Crystal  Symmetry  Case  Functional  Result
Zr  Im-3m, #229  Al in dilute solid solution  ML-r2SCAN  ΔH_sol (elemental solute reference) -0.8 eV
BaSc2OTe2  P4/mmm  -  ML-r2SCAN  ΔH_f -2.1 eV per atom